Estimated by a model fitted to DFT

According to surrogate r²SCAN+rVV10, the α-Ti₃SiC₂(0001)/InSe(0001) (P6₃/mmc) interface (remark: this method failed a lab check: work of separation) has an interfacial work of separation of 2.4 J m-2.
At the surrogate r²SCAN+rVV10 level, Fd-3m HfMo2(111) on P-3m1 Ge2As2Te5(0001) (remark: this method failed a lab check: work of separation) shows an interfacial work of separation of 3.3 J m-2.
According to surrogate r²SCAN+rVV10, the tetragonal Sr₂Nb₅O₉(001)/β-ThCl₄(101) interface (remark: this method failed a lab check: work of separation) has an interfacial work of separation of 0.9 J m-2.
According to surrogate r²SCAN+rVV10, TiAl(101) in contact with orthorhombic perovskite-type CaTiO₃(100) (remark: this method failed a lab check: a work of adhesion's change between two substrates) has an interfacial work of separation of 1.9 J m-2.
At the surrogate r²SCAN+rVV10 level, the NaCl-type NdTe(100)/tetragonal BaCu₂O₂(001) interface (remark: this method failed a lab check: work of separation) shows an interfacial work of separation of 1.4 J m-2.
According to surrogate r²SCAN+rVV10, the tetragonal Ba₂ZrO₄(001)/orthorhombic SrCaGe(001) interface has an interfacial work of separation of 0.7 J m-2.
At the surrogate r²SCAN+rVV10 level, the rhombohedral Bi(0001)/trigonal Nd₂O₂Se(0001) interface (remark: this method failed a lab check: work of separation) shows an interfacial work of separation of 0.4 J m-2.
According to surrogate r²SCAN+rVV10, the α-W(110)/tetragonal Sn(101) interface has an interfacial work of separation of 3 J m-2.
According to surrogate r²SCAN+rVV10, the cubic HfRu(100)/hexagonal Nb₅N₆(10-10) interface has an interfacial work of separation of 4.1 J m-2.
According to surrogate r²SCAN+rVV10, Fm-3m CdF2(111) on Fm-3m NaF(100) has an interfacial work of separation of 0.5 J m-2.
According to surrogate r²SCAN+rVV10, the D03 Fe₃Al(111)/hexagonal HfB₂(0001) interface has an interfacial work of separation of 4.4 J m-2.
According to surrogate r²SCAN+rVV10, the tetragonal YSi₂(101)/orthorhombic BaH₂(100) interface (remark: this method failed a lab check: work of separation) has an interfacial work of separation of 1.2 J m-2.
According to surrogate r²SCAN+rVV10, Fm-3m Ni(100) on I4/mmm VNi3(112) has an interfacial work of separation of 5 J m-2.
At the surrogate r²SCAN+rVV10 level, P63/mmc Ti(10-10) on Fm-3m Ba2MgWO6(100) (remark: this method failed a lab check: work of separation) shows an interfacial work of separation of 3.4 J m-2.
According to surrogate r²SCAN+rVV10, the orthorhombic Cs₂P₃(111)/trigonal SrMg₂As₂(10-11) interface has an interfacial work of separation of 0.4 J m-2.
At the surrogate r²SCAN+rVV10 level, the Cu3Au-type PaIr₃(110)/cubic Ge(100) interface (remark: this method failed a lab check: work of separation) shows an interfacial work of separation of 4 J m-2.
At the surrogate r²SCAN+rVV10 level, the CsCl-type TbZn(100)/C15 MgCu₂(111) interface shows an interfacial work of separation of 2.9 J m-2.
According to surrogate r²SCAN+rVV10, the half-Heusler ThNiSn(110)/cubic K₂Se(110) interface has an interfacial work of separation of 0.9 J m-2.
According to surrogate r²SCAN+rVV10, the cubic BaMoO₃(100)/tetragonal BaNb₇O₉(001) interface has an interfacial work of separation of 3.1 J m-2.
At the surrogate r²SCAN+rVV10 level, the tetragonal CuAl₂(101)/NaCl-type NaH(100) interface (remark: this method failed a lab check: work of separation) shows an interfacial work of separation of 0.6 J m-2.
According to surrogate r²SCAN+rVV10, the rhombohedral NiS(10-11)/β-Mo₂N(001) interface has an interfacial work of separation of 2.3 J m-2.
According to surrogate r²SCAN+rVV10, Cmcm CrB(010) on Pna21 BiInO3(110) (remark: this method failed a lab check: work of separation) has an interfacial work of separation of 1.8 J m-2.
At the surrogate r²SCAN+rVV10 level, Fm-3m Cu(110) on Fm-3m ScB12(100) shows an interfacial work of separation of 3.3 J m-2.
According to surrogate r²SCAN+rVV10, the rhombohedral NaYS₂(10-11)/orthorhombic GeSe(100) interface has an interfacial work of separation of 0.4 J m-2.
According to surrogate r²SCAN+rVV10, P-6m2 WC(10-11) on P63/mmc Ti2AlN(0001) has an interfacial work of separation of 5 J m-2.
At the surrogate r²SCAN+rVV10 level, the tetragonal Ir₃Si(001)/rock-salt InTe(111) interface shows an interfacial work of separation of 2.5 J m-2.
At the surrogate r²SCAN+rVV10 level, the orthorhombic RbO(001)/cubic BaZrO₃(110) interface shows an interfacial work of separation of 0.3 J m-2.
At the surrogate r²SCAN+rVV10 level, the TaN(10-10) (P-62m)/hexagonal Ta₅N₆(0001) interface shows an interfacial work of separation of 3.6 J m-2.
At the surrogate r²SCAN+rVV10 level, the B2 TbMg(110)/orthorhombic PtSi(101) interface shows an interfacial work of separation of 3.3 J m-2.
According to surrogate r²SCAN+rVV10, the fcc Co(110)/cubic K₂O(110) interface (remark: this method failed a lab check: work of separation) has an interfacial work of separation of 1.5 J m-2.
According to surrogate r²SCAN+rVV10, Cc Ga2Se3(010) on Fm-3m Mg2Si(110) has an interfacial work of separation of 1 J m-2.
According to surrogate r²SCAN+rVV10, Au(111) in contact with B-terminated aluminium diboride-type MgB₂(10−14) (remark: this method has passed no lab check, and failed one on pairs that react) has an interfacial work of separation of 2.2 J m-2.